Task: estimate the ML-r2SCAN+U result for V2S3F3 [P1].
Answer: electron effective mass 4.3 m₀

Q: What does ML-r2SCAN+rVV10 give for tetragonal NpOI₃ [P4₂/mnm, no. 136]?
A: The electron effective mass is 6.0 m₀.

Task: estimate the ML-r2SCAN+U+rVV10 result for monoclinic CsGaMnCl₄ [P2₁/m, no. 11].
Answer: electron effective mass 1.62 m₀

Q: What does ML-DFT (r2SCAN) give for orthorhombic CePuV₄Ni₂O₁₆ [Cmm2, no. 35]?
A: The electron effective mass is 33 m₀.